Estimates for ideal, clean interfaces

tetragonal Hf₂Si(001)/rhombohedral Ni₃Se₂(10-11) interface
functional: ML-r²SCAN+rVV10
work of separation per unit area: 3.45 J/m²

Pnma TaVO5(100) on Fm-3m CaS(100)
functional: ML-r²SCAN+rVV10
work of separation per unit area: 0.29 J/m²

monoclinic HgCdO₂(100)/orthorhombic CaSO₄(100) interface
functional: ML-r²SCAN+rVV10
work of separation per unit area: 0.81 J/m²

cubic MgSe(100)/cubic SrN₂O₆(100) interface
functional: ML-r²SCAN+rVV10
work of separation per unit area: 0.37 J/m²

orthorhombic HfSi₂(001)/cubic Cu₃Au(100) interface
functional: ML-r²SCAN+rVV10
work of separation per unit area: 3.37 J/m²

cubic ZnS(110)/rhombohedral KLaO₂(10-14) interface
functional: ML-r²SCAN+rVV10
work of separation per unit area: 0.64 J/m²

hexagonal Ti(0001)/tetragonal Nb₅Si₃(110) interface
functional: ML-r²SCAN+rVV10
work of separation per unit area: 4.95 J/m²

hexagonal YB₂(11-20)/cubic Cu₃TaS₄(110) interface
functional: ML-r²SCAN+rVV10
remark: this method failed a lab check: work of separation
work of separation per unit area: 1.97 J/m²

chalcopyrite MgGeAs₂(110)/trigonal La₂O₃(0001) interface
functional: ML-r²SCAN+rVV10
work of separation per unit area: 0.76 J/m²

I41md NbAs(103) on R-3m RbSmO2(10-14)
functional: ML-r²SCAN+rVV10
remark: this method failed a lab check: work of separation
work of separation per unit area: 0.95 J/m²

P4/mmm TiAl(110) on P42/mnm TaO2(100)
functional: ML-r²SCAN+rVV10
work of separation per unit area: 2.24 J/m²

Li(110)/TaN-ended TaN(10−11) (tungsten carbide structure) interface
functional: ML-r²SCAN+rVV10
remark: this method has passed no lab check, and failed one on pairs that react
interface separation energy: 2.34 J/m²